Formula	Functional	Remark	Result
Au₃Cu/AlAs(001) Schottky junction	ML-r2SCAN with HSE06 band edges	this method failed a lab check	n-type Schottky barrier height 1.07 eV
amorphous Zn73N14Sn13 oxide	ML-r2SCAN+rVV10	a learned potential made the glass	formation energy relative to the pure elements -1.64 eV/atom